| Formula | Space group | Theory | Width of hyperbolic range [eV] |
|---|---|---|---|
| Mg3Nb15Ir20Pd2 | Pmc21 | ML-r2SCAN meta-GGA | 0.000 |
| PrAg8Al4 | I4/mmm | ML-r2SCAN meta-GGA | 0.000 |
| Zr2Au3Al4 | Cmce | ML-r2SCAN meta-GGA | 0.000 |
| Ba3Zr6Nb3Al7Ga3 | I-4 | ML-r2SCAN meta-GGA | 0.000 |